Neural-network predictions for possibly hypothetical materials (not simulated directly)

We ran ML-r2SCAN+rVV10 with HSE06 band edges on single-layer PtS2 contacted by Cu(110) (remark: this method failed a lab check) and found that its n-type SBH is 0.99 eV.
When the point defect Mg_B in LiBSe2O8 (No. 81) is calculated with ML-DD-RSH-CAM (remark: further charges may be stable), the ε(+/0) − Ev is 2.28 eV.
We ran ML-DFT-r2SCAN on CrC10 (Cmmm) and found that its K0 is 220 GPa.
When the magnesium lead tin phosphide Mg2PbSnP4 (No. 82) is calculated with ML-DFT-r2SCAN, the average lattice thermal conductivity κL at room temperature without isotope scattering (Boltzmann transport equation, r2SCAN) is 13.5 W/m·K.
When the cesium niobium fluoride Cs3NbF7 (No. 8) is calculated with ML-DFT-r2SCAN, the hole mass is 37 m₀.
When Sb21Ge31Te48 glass is calculated with ML-r2SCAN+rVV10 (remark: a learned potential made the glass), the formation energy per atom (E_form) is 0.07 eV/atom.
We ran ML-r2SCAN+rVV10 on amorphous Si67K33 oxide (remark: a learned potential made the glass) and found that its density is 2.26 g/cm^3.
We ran ML-DFT-HSE06 on LaScO2Se (No. 99) and found that its electronic dielectric constant is 4.92.